All results below come from a machine-learned surrogate that estimates what the named method would give; none is a calculation or measurement. Some random noise has been added.

For a single magnesium atom replacing Si at an interface site in the a-ScTaO4/Si(001) stack (remark: an idealized interface; a learned potential made the glass), the ML-estimated DFT-r2SCAN segregation energy (energy change on moving the dopant from inside the semiconductor to its most stable interface site) is -3.6 eV.
ML-estimated DFT-r2SCAN puts the bulk-to-interface transfer energy (dopant energy at the best interface site minus that in the semiconductor) for one nickel atom in an interstitial position at the interface of WP2 on Si(111) (remark: an idealized interface) at -1.85 eV.
The ML-estimated DFT-r2SCAN functional places the segregation energy (energy change on moving the dopant from inside the semiconductor to its most stable interface site) for a single manganese interstitial at the interface between NbB and Si(111) (remark: an idealized interface) at about -1.8 eV.
If you need the best-site segregation energy (interface minus semiconductor interior) for an interface between HfSi and Ge(110) containing a substitutional zinc atom (remark: an idealized interface), ML-estimated DFT-r2SCAN gives about -0.8 eV.
The ML-estimated DFT-HSE06 data give the stepwise interstitial binding energy for Ge containing sodium at an interstitial site attached to the Si2V cluster (remark: all defects neutral) as 1.66 eV.
Estimated relaxed separation work (lower of the values for leaving the impurity on the film or on the substrate) for the Bi(0001)/calcium hexaboride-structured LaB6(111) boundary decorated with 3.4 atoms/nm² of nitrogen (remark: not checked against measurements) (ML-estimated DFT-r2SCAN): 0.3 J/m2.
The binding energy (positive if they attract) (between neutral defects) that ML-estimated DFT-HSE06 assigns to a nearest-neighbor F(N)–Pdᵢ pair in boron nitride (F4̄3m) is 3.99 eV.
The entry for rock salt-structured VC(110) coated with Ba(110), with 1.00 ML of fluorine at the boundary (remark: this method has passed no lab check, and failed one on pairs that react) records the ML-estimated r²SCAN+rVV10 work of separation after relaxation as 2.2 J/m2.
In the case of Cr(110) on rock salt-structured NaCl(001) with 8.6 atoms/nm² of manganese between them (remark: not checked against measurements), the relaxed separation work (lower of the values for leaving the impurity on the film or on the substrate) from ML-estimated DFT-r2SCAN is 0.7 J/m2.
The relaxed work of separation for the Ni(111)/rock salt-structured VN(110) interface with a sheet density of 8.4e14 nitrogen atoms per cm² (remark: not checked against measurements), according to ML-estimated DFT-r2SCAN, is 2.45 J/m2.
For reference, the ML-estimated DFT-r2SCAN work of separation after relaxation for In(101)/FeB-structured TiSi(210) with fluorine at 11.0 atoms per nm² between film and substrate (remark: not checked against measurements) is 0.5 J/m2.
